Machine-learning estimates, not calculations

According to ML-estimated r2SCAN+rVV10, the interface between CuPd(110) and LiAlO$_{2}$(100) (remark: this method failed a lab check: a work of adhesion's change between two substrates) has a separation work of 0.76 J m-2.
According to ML-estimated r2SCAN+rVV10, cubic YIr$_{2}$(110) on a pyrochlore La$_{2}$Zr$_{2}$O$_{7}$(110) substrate (remark: this method failed a lab check: work of separation) has an ideal work of separation (W$_{sep}$) of 1.24 J m-2.
According to ML-estimated r2SCAN+rVV10, I4/mcm V5Si3(100) on Ibam Ba2ZnAs2(010) (remark: this method failed a lab check: work of separation) has an ideal work of separation (W$_{sep}$) of 1.71 J m-2.
At the ML-estimated r2SCAN+rVV10 level, AlB2-type YSi$_{2}$(11$\bar{2}$0) on a rhombohedral Tl$_{2}$O(0001) substrate (remark: this method failed a lab check: work of separation) shows an ideal work of separation (W$_{sep}$) of 0.52 J m-2.
At the ML-estimated r2SCAN+rVV10 level, B2 VTc(100) on a cubic Sc$_{3}$InN(100) substrate shows an ideal work of separation (W$_{sep}$) of 3.18 J m-2.
According to ML-estimated r2SCAN+rVV10, cubic TiRu(110) on a hexagonal Y$_{5}$Ge$_{3}$(0001) substrate has an ideal work of separation (W$_{sep}$) of 3.02 J m-2.
According to ML-estimated r2SCAN+rVV10, R-3m RbLuSe2(10-11) on P-3m1 Pr2O2Se(01-11) has an ideal work of separation (W$_{sep}$) of 0.68 J m-2.
According to ML-estimated r2SCAN+rVV10, Fdd2 PdF4(100) on Pna21 ZnSiN2(010) has an ideal work of separation (W$_{sep}$) of 2.76 J m-2.
According to ML-estimated r2SCAN+rVV10, hexagonal Pt$_{2}$B(0001) on a CsCl-type TbZn(110) substrate has an ideal work of separation (W$_{sep}$) of 3.72 J m-2.
At the ML-estimated r2SCAN+rVV10 level, tetragonal CuInSe$_{2}$(110) on a β-ThCl$_{4}$(101) substrate shows an ideal work of separation (W$_{sep}$) of 0.35 J m-2.
According to ML-estimated r2SCAN+rVV10, fcc Ag(100) on a tetragonal CuAlSe$_{2}$(110) substrate (remark: this method failed a lab check: work of separation) has an ideal work of separation (W$_{sep}$) of 0.9 J m-2.
At the ML-estimated r2SCAN+rVV10 level, hexagonal WN(10$\bar{1}$0) on a 1:2 ordered perovskite Ba$_{3}$MgNb$_{2}$O$_{9}$(01$\bar{1}$1) substrate (remark: this method failed a lab check: work of separation) shows an ideal work of separation (W$_{sep}$) of 1.64 J m-2.
According to ML-estimated r2SCAN+rVV10, β′-TaRu(111) on a fcc Pd(100) substrate has an ideal work of separation (W$_{sep}$) of 4.89 J m-2.
At the ML-estimated r2SCAN+rVV10 level, cubic Rb2PtCl6(100) on a tetragonal RbAlF4(001) substrate shows an ideal work of separation (W$_{sep}$) of 0.19 J m-2.
According to ML-estimated r2SCAN+rVV10, cubic YP(100) on a tetragonal CuInS$_{2}$(110) substrate (remark: this method failed a lab check: work of separation) has an ideal work of separation (W$_{sep}$) of 0.69 J m-2.
At the ML-estimated r2SCAN+rVV10 level, Pnma SrSnO3(001) on Fm-3m NaI(110) shows an ideal work of separation (W$_{sep}$) of 0.57 J m-2.